ML estimates for possibly hypothetical materials

- Li3Sb4Y3 (P-3m1, trigonal), Li antisite on the Y site (Li_Y): ML-DD-RSH-CAM (remark: further charges may be stable) charge-state transition level (0/−1) referenced to the VBM 0.00 eV
- AgSn3Te4 (I4/mmm): ML-r2SCAN+rVV10 ΔE_f -0.22 eV atom⁻¹
- melt-quenched amorphous Ge–Si–Sb–Se (25 at.% Ge, 23 at.% Si, 27 at.% Sb and 25 at.% Se): ML-r2SCAN+D3 (remark: a learned potential made the glass) formation energy -0.03 eV atom⁻¹
- CdS(10-10) (P63mc) covered by MoS2(0001) (R3m), coincidence cell 2: ML-r2SCAN+rVV10 (remark: this method failed a lab check) separation work 0.29 J m⁻²
- F7GeLa (P21, monoclinic): ML-HSE ion-clamped dielectric constant 2.11
- amorphous SiO2/HfO2 with a mixed-oxide dipole layer (75% La, 25% Te): ML-r²SCAN (remark: a learned potential made the glass; this method failed a lab check; the HfO2 is largely crystalline) V_th shift -0.617 V
- AsHfSb (P4/nmm, tetragonal): ML-r²SCAN shear modulus 52 GPa
- melt-quenched amorphous Fe–C–O–H (12 at.% Fe, 24 at.% C, 6 at.% O and 58 at.% H, density 1.698 g/cm³): ML-r2SCAN+rVV10 (remark: a learned potential made the glass) Young's modulus of elasticity 56 GPa
- a-ZrMo (atomic ratio Zr:Mo = 75:25): ML-r²SCAN (remark: a learned potential made the glass) mass density (ρ) 7.21 g cm⁻³
- Ni(001) on Sn-ended Ti2SnC(0001): ML-r2SCAN+rVV10 (remark: this method failed a lab check) ideal work of separation (W_sep) 3.57 J m⁻²
- Na6O6RbTa (R-3m, rhombohedral): ML-r²SCAN m_h* 6.0 m0
- Cl7LiPb3 (Pca21, orthorhombic): ML-HSE estimated energy band gap 4.34 eV
- NdPS (Pnma), Br on S's site: ML-HSE (remark: further charges may be stable; 4f levels left out) charge-state transition level (+1/0) referenced to the VBM 0.72 eV
- In5S4Sc (Pm, monoclinic): ML-HSE estimated energy band gap 0.00 eV
- O24Sn13 (P42/m, tetragonal), Dy on the O site (Dy_O), growth conditions giving the lowest defect formation energy: ML-r2SCAN with HSE06 band edges (remark: further charges may be stable) formation energy with the Fermi level at midgap 4.01 eV
- Ca2InO6Ta (Fm-3m, cubic), neutral vacant O site (Va_O), O-rich regime: ML-r²SCAN defect formation energy 4.91 eV
- Fe(110) on MgO(110): ML-r2SCAN+rVV10 with HSE06 band edges E_c − E_F at the interface 2.78 eV
- As3Ga4Sb (P-43m, cubic), Sc on the Ga site (Sc_Ga), growth conditions giving the lowest defect formation energy: ML-r2SCAN+rVV10 with HSE06 band edges (remark: further charges may be stable) formation energy with the Fermi level at midgap 1.74 eV
- 2L-Zr2SeTe2: ML-r2SCAN+rVV10 (remark: this method failed a lab check) interfacial work of separation 0.347 J m⁻²
- Pd(111) on MoO3(100): ML-r2SCAN+rVV10 with HSE06 band edges E_c − E_F at the interface 0.40 eV
- β-Al0.5In0.5GaO3/β-Al0.5In0.25Ga1.25O3 on β-In0.5Ga1.5O3(010): an ML model of a dielectric-dependent hybrid with spin–orbit coupling (remark: this method failed a lab check) valence band offset E_v(first layer) − E_v(second layer) 0.05 eV
- Sr2CuO2I (R-3m): ML-r²SCAN m_h* 16.6 m0
- Ni6Zr7S14 (P3): ML-GW (G0W0@HSE06) estimated energy band gap 0.58 eV
- O8SrV2Zr (I-4m2, tetragonal): ML-HSE estimated energy band gap 3.99 eV